crystal & space group & system & functional & remark & result \\
\hline
BaPbSi2O6 & No. 4 & temperature: 300 K & ML-r2SCAN & - & phonon thermal diffusivity Dph 0.8 mm²/s \\
Cs2Rb2CaCdHg2Cl12 & No. 2 & - & ML-r2SCAN+rVV10 shifted to the HSE06 gap & - & direct absorption edge (α = 10 μm⁻¹) 4.7 eV \\
Be2GeO4 & No. 139 & native Ge interstitial & ML-r2SCAN with HSE06 band edges & further charges may be stable & (-1/0) CTL below the CBM 1.0 eV \\
ZnMgIn4S8 & F-43m & at 300 K & ML-r2SCAN & - & median mean free path of heat-carrying phonons 147 nm \\
Hf12H25SbO13 & No. 1 & - & ML-r2SCAN+rVV10 & - & valence-band separation Ev1 − Ev2 0.90 eV \\
In4AsSe3 & No. 139 & - & ML-r2SCAN+rVV10 & - & ρλ product along the best axis 14 ×10⁻¹⁶ Ω m² \\
BaCu4La2 & No. 136 & - & ML-r2SCAN & - & interband imaginary permittivity ε″ at 5 eV 5.0 \\
Ta2NiPdCu2Bi2 & P-4m2 & - & ML-r2SCAN & - & C_abs/V of a small sphere in water (700–1350 nm) 3.9 μm²/μm³ \\
GaGeAsS & P-6m2 & - & ML-HSE06 & - & estimated minimum vertical gap between the valence and conduction bands 1.5 eV \\
Pd7ZnP2Te2 & No. 139 & - & ML-r2SCAN & - & ρλ product along the best axis 12 ×10⁻¹⁶ Ω m² \\
RbCaYBr6 & No. 163 & - & ML-r2SCAN+SOC & - & spin splitting ΔEVB 0.0 meV \\
CeThSi4 & No. 119 & - & ML-r2SCAN & - & bare intraband plasma frequency ħω_p 4.0 eV \\
KH3BiO3F & No. 14 & - & ML-r2SCAN & - & maximum polar LO phonon wavenumber 3768 cm-1 \\
ordered Ba0.5Ca0.5Ir2In & No. 187 & - & ML-r2SCAN & - & C_abs/V of a small sphere in water (400–700 nm) 18 μm²/μm³ \\
MgSiN2(010) deposited on CrGeTe3(0001) & - & - & ML-r2SCAN+rVV10 & - & interface dipole 0.2 eV \\
Mg3CuAl & No. 12 & - & ML-r2SCAN & - & reflectivity at the dip wavelength 74 % \\
Sr3I3BrCl2 & No. 5 & - & ML-r2SCAN & - & cohesive energy Ec 3.8 eV atom⁻¹ \\
LiGaSi2O6 & P2/m & - & ML-r2SCAN & - & infrared intensity sum 7348 km/mol \\
BaSc3(BO3)4 & No. 166 & - & ML-r2SCAN & - & elastic constant C44 37 GPa \\
KLiNdF5 & No. 15 & - & ML-r2SCAN & - & atomic volume 15 Å³ per atom \\
SrCu2F8 & No. 97 & - & ML-r2SCAN & - & me* (∥ ab) 11 m_0 \\
Ra2InTaO6 & No. 225 & - & ML-HSE06 & - & sub-bandgap reflectance 0.12 \\
Ca2LaLu2Be19N17 & P63/mmc & - & ML-r2SCAN & - & sub-bandgap reflectance 0.15 \\
Sc3CaPt2 & No. 26 & - & ML-r2SCAN & - & avg. Im ε_inter for λ from 800 to 2500 nm 28 \\